Values estimated by a neural network for known or invented materials (not first-principles results)

* amorphous Ga40As34Mg26 oxide: ML-r2SCAN+rVV10 (remark: a learned potential made the glass) volumetric mass density 4.45 g/cm3
* amorphous Hf67La19Al14 oxide: ML-r2SCAN+rVV10 (remark: a learned potential made the glass) volumetric mass density 8.09 g/cm3
* amorphous Al86Lu8Sr6 oxynitride with 50% N: ML-r2SCAN+rVV10 (remark: a learned potential made the glass) volumetric mass density 3.83 g/cm3
* glassy In<sub>25.9</sub>Sn<sub>5.8</sub>Si<sub>3.9</sub>Zn<sub>3.1</sub>O<sub>61.3</sub>: ML-r2SCAN+rVV10 (remark: a learned potential made the glass) volumetric mass density 6.35 g/cm3